Estimates, from a fitted model

ML-estimated thermal conductivity λ [W/(cm K)]:
Ge₀.₂₃₆Sn₀.₇₂₄Mn₀.₀₄Te₀.₆S₀.₄: 0.0061
GaGe₂HO₆: 0.054
ordered Ge₀.₂₅Sn₀.₇₅Cd₂: 0.226
RbPb₂Cl₅: 0.00472
Rb2InSb2: 0.0087
Zn4Fe3As9: 0.0202
Re3Se4F: 0.0142
Sb₀.₉N₀.₁: 0.0316
In₁.₇₂P₀.₂₆S₂.₄Se₀.₆: 0.0095
MgSiN₂Yb₀.₀₂O₀.₀₂₅₅S₀.₀₀₄₅: 0.189
Gd₀.₉₈Tb₀.₀₂P: 0.0472
BaSnAsP: 0.0155
LaAsS₂O: 0.0155
KHf₂Cr₂GaO₁₂: 0.0271
Cd₂Si: 0.074
MnHg₆Se₄I₂Cl₄: 0.00373